Approximate values: calculated results with some random noise added.

Within the approximate r²SCAN approximation, the association energy (O_As• + V_Al′ ⇌ (O_As–V_Al)×, positive = bound) for the vacancy–O complex (V_Al–O_As) in zinc blende AlAs (remark: v_Al can rearrange into a lower defect) takes the value 2.10 eV.
The entry for B on Si's site next to interstitial O in beta-Si3N4 (P63/m) (remark: B_Si–O_i(+1) can rearrange into a lower defect; B_Si–O_i can rearrange into a lower defect) records the approximate r²SCAN association energy (B_Si× + Oᵢ• ⇌ (B_Si–Oᵢ)•, positive = bound) as about 0.85 eV.
Q: What is the approximate HSE association energy (Fermi level at the host's own trapped hole's level, positive = bound) for the vacancy–Al complex (V_O–Al_Ti) in rutile TiO₂ (remark: sensitive to the host's soft mode)? A: -0.1 eV.
Estimated association energy (N_Se′ + P_Se′ ⇌ (N_Se–P_Se)′′, positive = bound) for the P–N complex (P_Se–N_Se) in 2H-WSe₂ (P6₃/mmc) (remark: N_Se–P_Se(-2) has its parts in two layers) (approximate r²SCAN): about -0.29 eV.
Density functional theory with approximate PBE0 puts the association energy (Ga_Al× + Ge_Al′ ⇌ (Ga_Al–Ge_Al)′, positive = bound) for the Ge–Ga complex (Ge_Al–Ga_Al) in α-Al₂O₃ at about -0.10 eV.
The approximate HSE prediction for the association energy (Fermi level in the middle of the gap, positive = bound) of the Y–Y complex (Y_Al–Y_Al) in α-Al₂O₃ (R3̄c) is about -0.22 eV.
Turning to the Si–Mg complex (Si_Hf–Mg_Hf) in o-HfO₂ (Pca2₁), the approximate HSE association energy (Mg_Hf′′ + Si_Hf× ⇌ (Mg_Hf–Si_Hf)′′, positive = bound) amounts to 0.75 eV.
When the Si–P complex (Siᵢ–P_Si) in c-Si (remark: P_Si–Si_i(0) has rearranged away from the named sites) is treated with approximate HSE, the association energy (Fermi level in the middle of the gap, positive = bound) is about 0.6 eV.
For the association energy (Al_Hf× + Hᵢ• ⇌ (Al_Hf–Hᵢ)•, positive = bound) of the H–Al complex (Hᵢ–Al_Hf) in monoclinic HfO₂ (P2₁/c), approximate PBE0 yields about 0.32 eV.
The entry for the Zr–Hf complex (Zr_Al–Hf_Al) in corundum (Al₂O₃) records the approximate HSE association energy (Fermi level at the valence band maximum, positive = bound) as -0.19 eV.
